Throughout this document, values are a machine-learned model's estimates of what the named functional would produce, not calculations or measurements. Some random noise has been added.

Method: ML-predicted r2SCAN; property: segregation energy (dopant energy at the best interface site minus that inside the semiconductor); structure: the Sc3Si5/SiGe(110) interface with the Sn-on-Si substitution (remark: an idealized interface); value: about -0.5 eV.
ML-predicted r2SCAN energy of segregation (dopant at the optimal interface site minus dopant in the semiconductor) for a single Sn atom replacing Si placed at the NiSi (MnP type)-on-SiGe(001) interface (remark: an idealized interface): about -0.4 eV.
For Pd at an interstitial site at the interface between Ta2C (relaxed from COD 8101059) and Si(001) (remark: an idealized interface), the segregation energy (minimum dopant energy over interface sites minus its energy within the semiconductor) expected from ML-predicted r2SCAN is -2.62 eV.
For the best-site segregation energy of the O_i defect at the interface of Si(001) with an overlayer of amorphous Al2O3 (remark: an idealized interface; a learned potential made the glass), ML-predicted r2SCAN yields -0.14 eV.
Within ML-predicted r2SCAN, the segregation energy (energy change on moving the dopant from inside the semiconductor to its most stable interface site) for the Ca5Ge3 (relaxed from COD 1525750)/Si(001) interface with the B_i defect (remark: an idealized interface) comes to about -3.7 eV.
Entry for Zn occupying one Ge site sitting between the CaSi film and the Ge(110) surface (remark: an idealized interface): ML-predicted r2SCAN segregation energy (final minus initial energy as the dopant leaves the semiconductor interior for the best interface site) = -0.5 eV.
In ML-predicted r2SCAN, the interface segregation energy (lowest-energy interface site minus semiconductor bulk site) associated with the Sn-on-Si substitution placed at the RuZn3 (relaxed from COD 7007706)-on-Si(001) interface (remark: an idealized interface) is -0.5 eV.
ML-predicted r2SCAN | WGe2 on Si(110) with a single Ta interstitial at the interface (remark: an idealized interface) | interfacial dopant segregation energy | -1.4 eV
Turning to the ZrIr2 (relaxed from COD 1522490)/Si(001) interface with a substitutional Ge atom (remark: an idealized interface), the ML-predicted r2SCAN interfacial segregation energy (energy at the preferred interface site, taking the semiconductor interior as zero) amounts to -0.04 eV.
Going by ML-predicted r2SCAN, the best-site segregation energy (interface minus semiconductor interior) for one Te atom in place of a host Si atom sitting between the ScNiSi film and the Si(001) surface (remark: an idealized interface) should be -1.7 eV.
Using ML-predicted r2SCAN, we find that the bulk-to-interface transfer energy (dopant energy at the best interface site minus that in the semiconductor) for the Ga/Ge(001) heterointerface hosting substitutional Ga on the Ge site (remark: an idealized interface) is -0.09 eV.
The best-site segregation energy (interface minus semiconductor interior) for substitutional B on the Ge site in the interfacial region of ErSi/Ge(110) (remark: an idealized interface), according to ML-predicted r2SCAN, is about -0.65 eV.
Property: interface segregation energy (referenced to the dopant inside the semiconductor, negative if the best interface site attracts it); system: an interface between Ta2Ni (relaxed from COD 1524530) and Si(001) containing Se on a host lattice site (remark: an idealized interface); ML-predicted r2SCAN value: -1.71 eV.
The segregation energy per atom (most stable interface position minus a position inside the semiconductor) obtained with ML-predicted r2SCAN for Be on the Si sublattice at the interface that Si(001) forms with Ca5Ge3 (remark: an idealized interface) is about -1.6 eV.
